# Machine-learning estimates for materials that may not exist

1. cubic SiS₂O₆ [Pa3̄, no. 205], point defect Cl_O: ML-r²SCAN with HSE06 band edges (remark: further charges may be stable) transition level above valence band (0/-1) 4.75 eV
2. triclinic MnP₄ (manganese phosphide) [P1̄, no. 2], point defect Ge_P: ML-r²SCAN with HSE06 band edges (remark: further charges may be stable) transition level above valence band (0/-1) 0.17 eV
3. monoclinic ZnP₂S₆ [C2/c, no. 15], point defect F_S: ML-r²SCAN with HSE06 band edges (remark: further charges may be stable) transition level above valence band (0/-1) 1.77 eV
4. cubic Ag₃InTiTe₄ (silver indium titanium telluride) [P4̄3m, no. 215], point defect O_Te: ML-HSE06 (remark: further charges may be stable) transition level above valence band (0/-1) 1.38 eV
5. orthorhombic AgRb₂AsS₄ [Fddd, no. 70], point defect V_Rb: ML-HSE06 (remark: further charges may be stable) transition level above valence band (0/-1) 0.39 eV
6. orthorhombic Mg₂BaO₃ (magnesium barium oxide) [Cmc2₁, no. 36], point defect Oᵢ: ML-r²SCAN with HSE06 band edges (remark: further charges may be stable) transition level above valence band (0/-1) 2.56 eV
7. half-Heusler PtHoSb, point defect Ni_Pt: ML-HSE06 (remark: further charges may be stable; 4f levels left out) transition level above valence band (0/-1) 0.21 eV
8. monoclinic Ag₆Mo₃O₂₀C₄ [C2/c, no. 15], point defect V_Ag: ML-r²SCAN with HSE06 band edges (remark: further charges may be stable) transition level above valence band (0/-1) 0.90 eV